Neural-network predictions:

Co₄B₂W₃S₃O₂₅ [P1̄] | ML-r2SCAN+U | mean electron effective mass: 15 m_e
NiAl(110) on Si-ended W5Si3(110) (W5Si3 structure) | ML-r2SCAN+rVV10 (remark: this method failed a lab check) | work of separation: 2.9 J/m²